Neither calculated nor measured, every value below is a machine-learned model's estimate of what the named method would find. Some random noise has been added.

At the ML-r²SCAN level, the dopant segregation energy (best interface site relative to the semiconductor interior, negative if the interface is preferred) for potassium on silicon(111) with In on a host lattice site at the interface (remark: an idealized interface) is -0.9 eV.
Going by ML-r2SCAN+rVV10, the relaxed interfacial work of separation for antimony(0001) deposited over 11.7 atoms of F per square nanometre on corundum-type alumina(0001) (remark: this method failed a lab check: a work of adhesion's change between two substrates) should be 1.09 J m-2.
The ML-r2SCAN+rVV10 result for the relaxed interfacial work of separation of a film of gold(111) on hafnium nitride (110) with 0.70 ML of B at the interface (remark: this method has passed no lab check, and failed one on pairs that react) is about 2.35 J m-2.
Using ML-HSE, we find that the incremental binding energy (separate cluster and interstitial minus the combined complex, all neutral) for diamond cubic Si (Fd-3m, cubic) containing a single Ru interstitial attached to a vacancy with one Ga on neighbouring lattice sites is about 3.97 eV.
Estimated interstitial trapping energy for the defect in diamond-cubic germanium made by adding the H interstitial to a complex of one vacancy and one In on adjoining lattice sites (remark: all defects neutral) (ML-HSE): 2.0 eV.
The ML-HSE value of the binding energy (energy cost of separating the pair) for neutral defects for the chromium interstitial next to the zirconium interstitial in monoclinic IGZO (InGaZnO<sub>4</sub>) (P2/m, ordered alloy) is 0.1 eV.
Note on a film of niobium(110) on lithium fluoride (110) with 7.5e14 H atoms per square centimetre at the interface (remark: this method failed a lab check: a work of adhesion's change between two substrates): work of separation after relaxation with ML-r2SCAN+rVV10 is 0.7 J m-2.
In ML-HSE, the association energy (isolated defects minus complex) for neutral defects associated with Zn on La's site next to interstitial Co in rhombohedral LaAlO3 (R-3c) is 5.5 eV.
